Throughout this document, values are a machine-learned model's estimates of what the named functional would produce, not calculations or measurements. Some random noise has been added.

For a single nitrogen atom replacing Si at the interface that SiGe(110) forms with NiGe (remark: an idealized interface), the bulk-to-interface transfer energy (dopant energy at the best interface site minus that in the semiconductor) expected from ML-predicted r2SCAN meta-GGA is -2.0 eV.
For the RhSn2 (relaxed from COD 1523795)/Si(111) interface with interstitial chromium (remark: an idealized interface), we find the ML-predicted r2SCAN meta-GGA segregation energy (dopant energy at the best interface site minus that inside the semiconductor) to be -1.2 eV.
For the bulk-to-interface segregation energy for the B_i defect at the interface of Si(110) with an overlayer of Ca5Ge3 (remark: an idealized interface), the ML-predicted r2SCAN meta-GGA value is -3.9 eV.
Within the ML-predicted r2SCAN meta-GGA approximation, the solute segregation energy (energy with the dopant at its preferred interface site less that with it in the semiconductor) for interstitial vanadium where Ti3Pt5 meets Si(111) (remark: an idealized interface) takes the value about -2.0 eV.
Method: ML-predicted r2SCAN meta-GGA; property: segregation energy (minimum dopant energy over interface sites minus its energy within the semiconductor); structure: niobium at an interstitial site where TaSi2 meets SiGe(110) (remark: an idealized interface); value: -3.3 eV.
